Calculated results with some random noise added

## AlAs (F-43m), antimony migration by the interstitial mechanism, zinc-blende, charge -1
approximate r2SCAN results
remark: In r2SCAN a form with the displaced host atom further from the guest, or the host further rearranged, lies up to 0.6 eV below the lowest compact form
migration barrier (in all three dimensions): 0.41 eV

## Ag (Fm-3m), Zr_Ag-V_Ag pair, fcc
approximate r2SCAN results
migration energy (in all three dimensions): 0.68 eV

## SiC, Te substituting Si and migrating via a Si vacancy in the -2 charge state, 4H
approximate HSE06 results
kinetic barrier to long-range diffusion (within the (0 0 1) plane): 4.55 eV

## Al2O3, Y_Al–V_Al pair in the -3 charge state, corundum
approximate r2SCAN results
activation energy for migration (in all three dimensions): 2.46 eV

## Pt (Fm-3m), vacancy-mediated Cr_Pt (V_Pt partner), fcc
approximate r2SCAN results
remark: In r2SCAN the guest polarises the host, so that the supercell has 14 Bohr magnetons at the lowest form, and 8 at the saddle
migration energy (in all three dimensions): 0.98 eV

## HfO2 (Pca21), interstitial Li atom, q = +1, polar orthorhombic
approximate HSE06 results
migration barrier (along [0 0 1]): 0.86 eV

## TiO2 (I41/amd), Cl migration by the vacancy mechanism, anatase, on O's site, paired with a vacancy of O, charge +3
approximate r2SCAN results
remark: The r2SCAN search in 96 sites also met a path whose top is at only about 1.5 eV
migration barrier (in all three dimensions): 1.69 eV

## GeO2 (P3121), interstitial Br diffusion, α-quartz, charge +1
approximate r2SCAN results
migration barrier (along [0 0 1]): 0.86 eV

## Ge (Fd-3m), interstitial tungsten diffusion, diamond-cubic, charge +1, unpaired electrons: 1
approximate r2SCAN results
remark: The search reached its limit of time before it had tried every likely hop, so a lower path is likelier than usual; If the spin changes on the way, to 3 unpaired electrons, the barrier in r2SCAN in the smaller cell could be as low as 0.66 eV
activation energy for migration (in all three dimensions): 1.24 eV

## CdTe (F-43m), 0 state of the Si_Cd–V_Cd complex, zinc-blende
approximate r2SCAN results
migration barrier (in all three dimensions): 1.78 eV

## bcc Ta, F in interstitial configuration
approximate r2SCAN results
energy barrier for diffusion (excluding formation) (in all three dimensions): 0.52 eV

## β-Ga2O3, Cr(i), q = +3, unpaired electrons: 3
approximate r2SCAN results
remark: In r2SCAN a form with the displaced host atom further from the guest, or the host further rearranged, lies up to 0.3 eV below the lowest compact form; By the program's test, r2SCAN's top is a crossing of two electronic states, and not a smooth saddle
kinetic barrier to long-range diffusion (along [0 0 1]): 1.52 eV

## LaAlO3 (R-3c), P migration by the interstitial mechanism, rhombohedral, charge -1
approximate HSE06 results
remark: r2SCAN's barrier changed by -0.32 eV from the smaller supercell to the larger, so it may not be converged in the cell's size
migration enthalpy (in all three dimensions): 0.83 eV

## ZnO (P63mc), vacancy-mediated F diffusion, wurtzite, on O's site, paired with a vacancy of O, charge +1
approximate r2SCAN results
rate-limiting migration barrier (within the (0 0 1) plane): 2.74 eV

## BeO (P63mc), As(i), q = -1, wurtzite
approximate HSE06 results
kinetic barrier to long-range diffusion (in all three dimensions): 0.73 eV

## fluorite-type CoSi2, Nb_Co–V_Co pair
approximate r2SCAN results
migration barrier (in all three dimensions): 2.97 eV

## zinc-blende GaP, Sn interstitial in charge state +2
approximate r2SCAN results
hopping barrier for long-range diffusion (in all three dimensions): 1.18 eV

## C54 TiSi2, Ge_Si–V_Si pair
approximate r2SCAN results
long-range migration barrier (along [3 -1 0]): 0.59 eV

## ZnSe, -2 state of Ni_Zn + V_Zn complex, zinc-blende, unpaired electrons: 2
approximate r2SCAN results
migration barrier (in all three dimensions): 0.85 eV

## W (Im-3m), Pt hopping via vacancies, bcc, on W's site, paired with a vacancy of W
approximate r2SCAN results
rate-limiting migration barrier (in all three dimensions): 1.6 eV

## monoclinic ZrO2, Sb(i)(-1)
approximate HSE06 results
rate-limiting migration barrier (within the (1 0 0) plane): 1.94 eV

## β-Si3N4, Sn on interstitial sites in the 0 charge state
approximate r2SCAN results
energy barrier for diffusion (excluding formation) (along [0 0 1]): 0.45 eV

## bixbyite Sc2O3, Sn interstitial carrying total charge +4
approximate r2SCAN results
migration barrier (in all three dimensions): 2.46 eV

## rutile SnO2, Al_int with charge +3
approximate r2SCAN results
migration barrier (along [0 0 1]): 0.33 eV